Surrogate-model predictions for known or invented materials (not simulated directly).

NbTe2(20-1) [C2/m]/SrBi2Ta2O9(100) [Cmc2_1] interface
functional: ML-r²SCAN+rVV10 with HSE06 band edges
remark: this method failed a lab check
E_c − E_F at the interface: 0.70 eV

Pm-3m MgAg(110) on I-42m Cu2CdSnTe4(101)
functional: ML-r²SCAN+rVV10 with HSE06 band edges
remark: this method failed a lab check
E_c − E_F at the interface: 0.14 eV